crystal, space group, system, theory, ionization potential [eV]
Cu8ScGa7O16, C2/m, (40-1) surface, ML-r²SCAN, 4.9
Mg6NAs3, Ia-3, (111) surface, ML-r²SCAN, 4.2
LuOF, Pnma, (100) surface, ML-r²SCAN, 6.3
tetragonal AlO₆SbSr₂, No. 87, (001) slab, ML-r²SCAN, 4.6
tetragonal AlGaMgN₄Si, No. 82, (110) slab, ML-r²SCAN, 5.4
cubic Ba₂O₆RhTa, No. 225, (100) slab, ML-r²SCAN, 3.1
rhombohedral Be₁₃C₅N₂, No. 160, (202̄5) slab, ML-r²SCAN, 3.5
orthorhombic As₃LiSi₂, No. 36, (110) slab, ML-r²SCAN, 5.2
LiAl2CeW2N6, C2221, (100) surface, ML-r²SCAN, 3.2
TeSe2, C2, (100) surface, ML-r2SCAN+D4, 5.3
rhombohedral In₃O₆Sc, No. 148, (213̄4) slab, ML-r2SCAN+rVV10, 5.6
trigonal Bi₁₀Co₂Fe₃O₃₀Sc₅, No. 143, (101̄1) slab, ML-r2SCAN+U, 5.3